ML-r2SCAN+rVV10 predicts that Na2ScAlTe4 (space group I-4, tetragonal) has an average electron effective mass of 2.00 m0.

ML-r2SCAN+rVV10 gives Na3CaY3Te7 (space group R3m, rhombohedral) an average electron effective mass of 0.51 m0.

ML-r²SCAN gives Fr2BaF4 (space group I4/mmm, tetragonal) an average electron effective mass of 0.44 m0.

ML-r2SCAN+rVV10 gives HfSn2F8 (space group C2/m, monoclinic) an average electron effective mass of 1.20 m0.

ML-r2SCAN+rVV10 gives Ra5SrS6 (space group C2/m, monoclinic) an average electron effective mass of 0.43 m0.

ML-r²SCAN predicts that NaBi4Mg2O4F9 (space group Cmc21, orthorhombic) has an average electron effective mass of 0.67 m0.

ML-r²SCAN gives GdB8Sb2AtO5 (space group P21, monoclinic) an average electron effective mass of 0.82 m0.

ML-r2SCAN+rVV10 predicts that Cs2AlSe3 (space group Cmcm, orthorhombic) has an average electron effective mass of 1.11 m0.

ML-r2SCAN+rVV10 predicts that CaBi2Sb4Se2S8 (space group Cm, monoclinic) has an average electron effective mass of 0.29 m0.

ML-r²SCAN gives ZrVCl6 (space group P-31m) an average electron effective mass of 3.9 m0.

ML-r2SCAN+rVV10 gives LiAlSi2N4 (space group Pc) an average electron effective mass of 0.47 m0.

ML-r2SCAN+rVV10 predicts that CsGdSe2 (space group Pmn21) has an average electron effective mass of 0.66 m0.

ML-r²SCAN gives C7H4EuO5P (space group Pna21, orthorhombic) an average electron effective mass of 22.7 m0.

ML-r²SCAN predicts that barium orthosilicate (space group Fddd, orthorhombic) has an average electron effective mass of 0.50 m0.

ML-r2SCAN+rVV10 predicts that Cs4Rb3NaBr8 (space group R-3m, rhombohedral) has an average electron effective mass of 0.38 m0.

ML-r2SCAN+rVV10 gives potassium hexachlorostannate (space group P21/c, monoclinic) an average electron effective mass of 0.98 m0.

ML-r²SCAN predicts that BSbMo2Rh2O12 (space group P-31c) has an average electron effective mass of 2.32 m0.

ML-r²SCAN predicts that Ba2CdZnO2Te2 (space group Cmm2, orthorhombic) has an average electron effective mass of 0.240 m0.

ML-r2SCAN+rVV10 predicts that K3Sb2Cl9 (space group Pnma) has an average electron effective mass of 1.16 m0.

ML-r2SCAN+rVV10 predicts that C14H16FP5O3 (space group P-1) has an average electron effective mass of 6.4 m0.

ML-r2SCAN+rVV10 gives Sb2O2BrCl (space group C2/c, monoclinic) an average electron effective mass of 0.62 m0.

ML-r2SCAN+rVV10 gives Sr5Ca3SiTe5Se (space group P21/c, monoclinic) an average electron effective mass of 0.43 m0.

ML-r2SCAN+rVV10 predicts that NaAuCl4 (space group P21/c, monoclinic) has an average electron effective mass of 2.00 m0.

ML-r2SCAN+rVV10 gives Bi6H6C2S10O37 (space group P21/c) an average electron effective mass of 3.0 m0.